CuAu(101) deposited on S-terminated Ti2SC(0001) / ML-r2SCAN+rVV10 (remark: this method failed a lab check) / work of separation: 1.58 J/m²
Ba3Cr2O9 (R-3c) / ML-r2SCAN / formation energy: -2.58 eV per atom
TaC(100)/1L PtSe2 / ML-r2SCAN+rVV10 with HSE06 band edges (remark: this method failed a lab check) / electron barrier: 0.58 eV
cubic GaAs(110)/rhombohedral SrCN2(01-12) interface / ML-r2SCAN+rVV10 with HSE06 band edges / valence offset (film less substrate): 2.36 eV
Zr2MgSi (P42/n), (110) surface / ML-r2SCAN / surface energy: 1.43 J/m²
Ti(10-11)/1L SnS / ML-r2SCAN+rVV10 with HSE06 band edges (remark: this method failed a lab check) / electron barrier: 0.85 eV
BaCa2IrO6 (C2/m) / ML-HSE06 / electronic permittivity: 4.85
melt-quenched amorphous Ti0.45Hf0.41Al0.14Ox / ML-r2SCAN (remark: a learned potential made the glass) / static dielectric constant: 21.2
MnP-type AsCo, neutral missing As atom, As-rich / ML-r2SCAN / formation energy: 1.65 eV
P4/mbm Ta3B2(111) on I41/amd Sn(100) / ML-r2SCAN+rVV10 (remark: this method failed a lab check) / work of separation: 2.84 J/m²
Li3O4P (Pmn2_1), Cl substitutional on O, in the growth that favours it most / ML-r2SCAN with HSE06 band edges (remark: further charges may be stable) / formation energy with Fermi level in mid gap: 2.33 eV
Tc impurity in Co at T = 600 K / ML-r2SCAN / free energy of segregation to grain boundaries: -0.24 eV